Estimates for ideal, clean interfaces

- P63/mcm Ta5N6(0001) on P63/mmc La(0001): estimated r2SCAN+rVV10 work of separation W_sep 2.47 J m⁻²
- I41md TaAs(001) on Pbcn W2C(010): estimated r2SCAN+rVV10 work of separation W_sep 4.67 J m⁻²
- cubic Cu3Au(100) covered by cubic TiIr3(110): estimated r2SCAN+rVV10 work of separation W_sep 3.99 J m⁻²
- CrVO4-type InVO4(010) covered by α-Ti2Se(010): estimated r2SCAN+rVV10 (remark: this method failed a lab check: work of separation) work of separation W_sep 3.17 J m⁻²
- orthorhombic perovskite GdGaO3(100) covered by bcc Cs(110): estimated r2SCAN+rVV10 (remark: this method failed a lab check: work of separation) work of separation W_sep 0.79 J m⁻²
- tetragonal KAlF4(001) covered by orthorhombic Si2N2O(110): estimated r2SCAN+rVV10 work of separation W_sep 1.12 J m⁻²
- bct In(101) covered by body-centered cubic Mo(110): estimated r2SCAN+rVV10 work of separation W_sep 3.03 J m⁻²
- tetragonal SrNb4O6(001) covered by cubic VN(100): estimated r2SCAN+rVV10 work of separation W_sep 2.04 J m⁻²
- B2 TmTl(100) covered by hexagonal La(0001): estimated r2SCAN+rVV10 work of separation W_sep 2.35 J m⁻²
- SrHfO3(001)–Ca(001) interface: estimated r2SCAN+rVV10 (remark: this method failed a lab check: a work of adhesion's change between two substrates) work of separation W_sep 1.16 J m⁻²
- L12 PaIr3(100) covered by tetragonal Mo3B2(201): estimated r2SCAN+rVV10 work of separation W_sep 4.87 J m⁻²
- trigonal Te(10-10) covered by body-centered tetragonal Pa(101): estimated r2SCAN+rVV10 (remark: this method failed a lab check: work of separation) work of separation W_sep 3.05 J m⁻²
- P42/mnm MoO2(100) on Fd-3m Ti2C(110): estimated r2SCAN+rVV10 work of separation W_sep 3.76 J m⁻²
- tetragonal LaOBr(001) covered by hexagonal WSe2(0001): estimated r2SCAN+rVV10 work of separation W_sep 0.24 J m⁻²
- NaCl-type TbAs(100) covered by cubic Pd3Sn(111): estimated r2SCAN+rVV10 work of separation W_sep 1.77 J m⁻²
- monoclinic HgCdO2(100) covered by orthorhombic ZrSi(111): estimated r2SCAN+rVV10 (remark: this method failed a lab check: work of separation) work of separation W_sep 2.2 J m⁻²
- cubic ZnTe(100) covered by chalcopyrite MgGeAs2(001): estimated r2SCAN+rVV10 work of separation W_sep 1.37 J m⁻²
- I4/mmm SnF4(001) on F-43m VFeSb(100): estimated r2SCAN+rVV10 work of separation W_sep 1.9 J m⁻²
- tetragonal Zr3Te(110) covered by tetragonal CoPt(001): estimated r2SCAN+rVV10 work of separation W_sep 5.02 J m⁻²
- Fm-3m Mg2Ge(111) on Fm-3m PbTe(111): estimated r2SCAN+rVV10 work of separation W_sep 0.81 J m⁻²
- δ-TaNi3(010) covered by B32 LiGa(110): estimated r2SCAN+rVV10 work of separation W_sep 3.26 J m⁻²
- hexagonal Re(10-10) covered by tetragonal Nb5Te4(110): estimated r2SCAN+rVV10 work of separation W_sep 2.19 J m⁻²
- double perovskite Ca3WO6(001) covered by cubic NaBr(110): estimated r2SCAN+rVV10 work of separation W_sep 0.64 J m⁻²
- Pnma Nb2C(100) on Fm-3m NaBr(100): estimated r2SCAN+rVV10 (remark: this method failed a lab check: work of separation) work of separation W_sep 0.73 J m⁻²